Estimates for ideal, clean interfaces

1. Fm3̄m YH₂(111) deposited on R3̄c TeO₃(0001): surrogate r2SCAN+rVV10 (remark: this method failed a lab check: work of separation) work of separation 6.32 J m⁻²
2. Ru(0001) on WSi2(110) (molybdenum disilicide structure): surrogate r2SCAN+rVV10 (remark: this method has passed no lab check, and failed one on pairs that react) work of separation 4.98 J m⁻²